CeSm3Y2In2Pt8 (Pmmn) was studied in ML-r2SCAN (remark: 4f levels left out), where its predicted band gap equals 0.00 eV.
Within ML-r2SCAN, H6Mg7O14Si2 (#173) is found to have a hole mass of 10.0 m_e.
Within an ML model of the study of a defect (r²SCAN, against HSE06's band edges), a B interstitial defect (B_i) in Mg2O8Sn3 (#186) (remark: further charges may be stable) is found to have a defect's formation energy in mid-gap, under the growth that favours it of -1.04 eV.
Within ML-r²SCAN on a learned potential's paths, Pt vacancy (V_Pt) diffusion in O5PtSe (#15) (ion charge: 3, path: the easiest) is found to have a migration barrier of 2.49 eV.
AgAlAsGaTe12 (#38) was studied in ML-r2SCAN, where its bulk modulus equals 21.4 GPa.
Within ML-r²SCAN+rVV10 with HSE06 band edges, the BaZrO3(110)/SrTiO3(110) heterojunction, fit 2 is found to have a valence offset (film less substrate) of -0.29 eV.
CaCuGaPd (#160) was studied in ML-r2SCAN, where its shear modulus equals 27.9 GPa.
Within ML-r2SCAN, Sr2ScRhO6 (Fm-3m) is found to have a bulk modulus of 168 GPa.
Within ML-r²SCAN+rVV10, paired P-on-Ni and Ni-on-P antisites in Mo2Ni3P (#194) (charge: 0) is found to have an energy to exchange two nearby atoms of 1.90 eV.
Within ML-r2SCAN, VW/HfO2 (remark: a learned potential made the glass; this method failed a lab check) is found to have an effective work function of 3.81 eV.
Within ML-r²SCAN+rVV10 with HSE06 band edges, Ta(110)/AcCl3(10-10) (remark: this method failed a lab check) is found to have an electron barrier of 1.70 eV.
TlAlF4(001)/Cu2CdSiTe4(001) was studied in ML-r²SCAN+rVV10 (remark: this method failed a lab check), where its work of separation equals 0.31 J/m².